{"formula": "monoclinic NbAl₂Mg₂RbSi₂O₁₂", "sg": "#4", "xc": "ML-HSE06", "predicted energy band gap [eV]": 5.6}
{"formula": "hexagonal carbon (C)", "sg": "#194", "case": "P at infinite dilution", "xc": "ML-r2SCAN+rVV10", "ΔH_sol (elemental solute reference) [eV]": 5.0}
{"formula": "Al₃Sc(111)/VC(001) (rock salt type)", "xc": "ML-r2SCAN+rVV10", "remark": "this method failed a lab check", "reversible work per unit area to separate the interface into two free surfaces [J/m²]": 2.1}
{"formula": "cubic Pt₄Rh₃RuAu₄Mg₄", "sg": "#215", "case": "(1 1 0) surface plane", "xc": "an ML model of the study of adsorption in HSE06 (starting from r2SCAN's structures)", "HSE06-calculated oxygen adsorption energy ΔE_O [eV]": 0.1}
{"formula": "Ni2LaP3S11", "sg": "C2/c", "xc": "ML-HSE06", "predicted energy band gap [eV]": 2.4}
{"formula": "monoclinic CuHo₂SrRb₂Te₅Se₂", "sg": "#15", "xc": "ML-PBEsol", "bulk modulus [GPa]": 27}
{"formula": "amorphous P58Si24Ga18 oxide", "xc": "ML-r2SCAN+rVV10", "remark": "a learned potential made the glass", "formation energy E_f [eV per atom]": -2.4}
{"formula": "rhombohedral Zn₂Lu₂O₅", "sg": "#166", "case": "(10-17) surface plane", "xc": "ML-r2SCAN", "surface formation energy [J/m²]": 0.9}